Calculated results with some random noise added

We ran approximate HSE06 hybrid DFT on C on Al's site next to Zn on Al's site in alpha-Al2O3 [R-3c] and found that its binding energy (positive if they attract) (C_Al(+1) + Zn_Al(-1) → C_Al–Zn_Al(0)) is 0.69 eV.
When the copper–calcium complex (Cuᵢ–Ca_Hf) in baddeleyite-type HfO₂ is calculated with approximate HSE06 hybrid DFT, the binding energy (positive if they attract) (Ca_Hf(-2) + Cu_i(+2) → Ca_Hf–Cu_i(0)) is 1.37 eV.
We ran approximate HSE06 hybrid DFT on the scandium–scandium complex (Sc_Ga–Sc_Ga) in wurtzite GaN [P6₃mc] and found that its binding energy (positive if they attract) (between neutral defects) is -0.06 eV.
We ran approximate HSE06 hybrid DFT on a vacancy of Si next to interstitial F in 4H-SiC [P63mc] (remark: v_Si–F_i can rearrange into a lower defect; v_Si can rearrange into a lower defect) and found that its binding energy (positive if they attract) (v_Si(-2) + F_i(-1) → v_Si–F_i(-3)) is 1.69 eV.
We ran approximate HSE06 hybrid DFT on the vacancy–tin complex (V_Ga–Sn_Ga) in β-Ga₂O₃ (remark: Sn_Ga–v_Ga can rearrange into a lower defect; v_Ga can rearrange into a lower defect) and found that its binding energy (positive if they attract) (between neutral defects) is 3.69 eV.
We ran approximate HSE06 hybrid DFT on the yttrium–carbon complex (Y_Al–C_N) in wurtzite AlN (remark: C_N–Y_Al(+4) may not be converged; C_N(+4) may not be converged) and found that its binding energy (positive if they attract) (C_N(+4) + Y_Al(0) → C_N–Y_Al(+4)) is 1.54 eV.
We ran approximate HSE06 hybrid DFT on the yttrium–silicon complex (Y_Zr–Si_Zr) in monoclinic ZrO₂ [P2₁/c] and found that its binding energy (positive if they attract) (between neutral defects) is 1.07 eV.
When O on S's site next to a vacancy of W in 2H-WS2 [P63/mmc] is calculated with approximate HSE06 hybrid DFT (remark: O_S–v_W(-3) may not be converged; v_W(-3) may not be converged), the binding energy (positive if they attract) (O_S(0) + v_W(-3) → O_S–v_W(-3)) is 0.41 eV.
When the hydrogen–vacancy complex (Hᵢ–V_Si) in low quartz (SiO₂) is calculated with approximate HSE06 hybrid DFT, the binding energy (positive if they attract) (Fermi level at the valence band's top) is 1.65 eV.
We ran approximate HSE06 hybrid DFT on Hf on In's site next to N on O's site in bixbyite In2O3 [Ia-3] and found that its binding energy (positive if they attract) (between neutral defects) is 0.65 eV.
When the nickel–nitrogen complex (Niᵢ–N_Si) in diamond cubic Si [Fd-3m] is calculated with approximate HSE06 hybrid DFT, the binding energy (positive if they attract) (N_Si(+1) + Ni_i(0) → N_Si–Ni_i(+1)) is 0.79 eV.
When La on Zr's site next to Sr on Hf's site in HfZrO4 [Pc] (an ordered alloy) is calculated with approximate HSE06 hybrid DFT, the binding energy (positive if they attract) (Fermi level at the conduction band's bottom) is -0.28 eV.
When Se on As's site next to Sn on Ga's site in zinc-blende GaAs [F-43m] is calculated with approximate HSE06 hybrid DFT, the binding energy (positive if they attract) (Se_As(+1) + Sn_Ga(+1) → Se_As–Sn_Ga(+2)) is -0.13 eV.
When the arsenic–silver complex (As_Te–Ag_Cd) in zinc-blende CdTe [F-43m] is calculated with approximate HSE06 hybrid DFT (remark: the host may rearrange around As_Te(+1)), the binding energy (positive if they attract) (Ag_Cd(0) + As_Te(+1) + h⁺ → Ag_Cd–As_Te(+2)) is 0.99 eV.
We ran approximate HSE06 hybrid DFT on the hydrogen–vacancy complex (Hᵢ–V_O) in rutile SnO₂ and found that its binding energy (positive if they attract) (Fermi level at mid-gap) is -0.42 eV.
When the phosphorus–magnesium complex (P_In–Mg_In) in zinc-blende InP is calculated with approximate HSE06 hybrid DFT, the binding energy (positive if they attract) (Fermi level at mid-gap) is 0.61 eV.
We ran approximate HSE06 hybrid DFT on O on Se's site next to a vacancy of Se in 2H-WSe2 [P63/mmc] and found that its binding energy (positive if they attract) (O_Se(0) + v_Se(-1) → O_Se–v_Se(-1)) is 0.32 eV.
When the zirconium–fluorine complex (Zr_Sc–F_O) in cubic Sc₂O₃ is calculated with approximate HSE06 hybrid DFT, the binding energy (positive if they attract) (F_O(+1) + Zr_Sc(0) → F_O–Zr_Sc(+1)) is 0.26 eV.
When the vacancy–strontium complex (V_O–Sr_La) in hexagonal La₂O₃ is calculated with approximate HSE06 hybrid DFT, the binding energy (positive if they attract) (Sr_La(-1) + v_O(+1) → Sr_La–v_O(0)) is 0.22 eV.